ML-r²SCAN+rVV10 with HSE06 band edges gives SrZnF₄(001)/ScF₃(100) a conduction offset (film less substrate) of -0.6 eV. ML-r²SCAN+rVV10 with HSE06 band edges predicts that Cmcm NaAlF4(010) on Pnma LaYO3(100) has a conduction offset (film less substrate) of -1.1 eV. ML-r²SCAN+rVV10 with HSE06 band edges gives Mg₃NF₃(100)/ScN(100) a conduction offset (film less substrate) of 2.5 eV. ML-r²SCAN+rVV10 with HSE06 band edges gives Fd-3m ZnAl2S4(110) on P63/mmc MoTe2(0001), fit 2 a conduction offset (film less substrate) of 0.2 eV. ML-r²SCAN+rVV10 with HSE06 band edges gives Cmc21 Ge2ON2(110) on R-3m NaYS2(0001) a conduction offset (film less substrate) of -0.1 eV. ML-r²SCAN+rVV10 with HSE06 band edges predicts that R-3m NaHoS2(10-14) on I-42d CuAlSe2(110) (remark: 4f levels left out) has a conduction offset (film less substrate) of -0.4 eV. ML-r²SCAN+rVV10 with HSE06 band edges gives R-3m Bi2Te3(0001) on F-43m InP(110), fit 2 a conduction offset (film less substrate) of -1.2 eV. ML-r²SCAN+rVV10 with HSE06 band edges gives As₂Se₃(010)/tetragonal GeO₂(100) a conduction offset (film less substrate) of 1.6 eV. ML-r²SCAN+rVV10 with HSE06 band edges predicts that RuAs₂(010)/GaP(110) has a conduction offset (film less substrate) of -1.4 eV. ML-r²SCAN+rVV10 with HSE06 band edges predicts that SnS₂(0001)/PbTi₃O₇(001) has a conduction offset (film less substrate) of -1.7 eV. ML-r²SCAN+rVV10 with HSE06 band edges gives LiCl(100)/Cs₂O(0001) a conduction offset (film less substrate) of -0.2 eV. ML-r²SCAN+rVV10 with HSE06 band edges predicts that Fm-3m Rb2PtCl6(110) on Fd-3m Si(100) has a conduction offset (film less substrate) of 0.1 eV. ML-r²SCAN+rVV10 with HSE06 band edges gives Sr₂ZnN₂(110)/tetragonal BaTiO₃(110) a conduction offset (film less substrate) of 0.6 eV. ML-r²SCAN+rVV10 with HSE06 band edges gives PtAs₂(110)/CuInS₂(110) a conduction offset (film less substrate) of -0.2 eV. ML-r²SCAN+rVV10 with HSE06 band edges predicts that BaMg₂As₂(0001)/GaF₃(011̄2) has a conduction offset (film less substrate) of 0.2 eV. ML-r²SCAN+rVV10 with HSE06 band edges gives rhombohedral CuAlO₂(112̄0)/AlAs(110) a conduction offset (film less substrate) of 0.6 eV. ML-r²SCAN+rVV10 with HSE06 band edges predicts that t-HfO₂(100)/BiTaO₄(010) has a conduction offset (film less substrate) of 1.7 eV. ML-r²SCAN+rVV10 with HSE06 band edges gives PtF₄(110)/Sr₂TiO₄(001) a conduction offset (film less substrate) of -1.3 eV. ML-r²SCAN+rVV10 with HSE06 band edges predicts that AlAs(110)/CdTe(111)B has a conduction offset (film less substrate) of 0.5 eV. ML-r²SCAN+rVV10 with HSE06 band edges predicts that LaCrO₃(100)/AgGaS₂(110) has a conduction offset (film less substrate) of 1.1 eV. ML-r²SCAN+rVV10 with HSE06 band edges predicts that BiOCl(001)/ScS₃(001) (P2₁/m) has a conduction offset (film less substrate) of -0.2 eV. ML-r²SCAN+rVV10 with HSE06 band edges gives XeIF₇(110)/Ga₂AsP(100) [zincblende (110)] a conduction offset (film less substrate) of -0.1 eV. ML-r²SCAN+rVV10 with HSE06 band edges predicts that GaAs(110)/cubic GaN(100) has a conduction offset (film less substrate) of -0.1 eV. ML-r²SCAN+rVV10 with HSE06 band edges predicts that 6H SiC(101̄0)/SrS(100) has a conduction offset (film less substrate) of 0.2 eV.